1. orthorhombic K2PtS2(011) covered by trigonal CaZn2As2(0001): ML-r²SCAN+rVV10 (remark: this method failed a lab check) work of separation W_sep 0.5 J m⁻²
2. Ti0.65Si0.16La0.15Hf0.04O1.93 glass: ML-r²SCAN (remark: a learned potential made the glass) zero-frequency dielectric constant 22
3. MnMo2O4 (Fd-3m, No. 227): ML-r²SCAN+U valence-band hole effective mass 3 m₀
4. AlSbSe (Pca21), Se vacancy: an ML model of the study of a defect (r²SCAN, against HSE06's band edges) (remark: further charges may be stable) E_form (mid-gap Fermi level, growth conditions favoring the defect) 2.0 eV
5. KSb3O4Br2 (Amm2, No. 38): ML-r²SCAN valence-band hole effective mass 1.3 m₀
6. AgAl3P2Se2 (P-4m2, No. 115), substitutional F impurity at the Se site (F_Se), in the growth that favours it most: ML-r²SCAN+rVV10 with HSE06 band edges (remark: further charges may be stable) ΔHf (EF = E_VBM + Eg/2) 1.8 eV
7. β-In0.5Ga1.5O3/β-Al0.25In0.5Ga1.25O3 on β-Al0.75In0.5Ga0.75O3(010): an ML model of a dielectric-dependent hybrid+SOC (remark: this method failed a lab check) electron barrier from β-In0.5Ga1.5O3 into β-Al0.25In0.5Ga1.25O3 0.2 eV
8. P42/nmc ZrO2(001) on P42/nmc Zn3P2(100), fit 2: ML-r²SCAN+rVV10 with HSE06 band edges hole barrier from ZrO2 into Zn3P2 -4.1 eV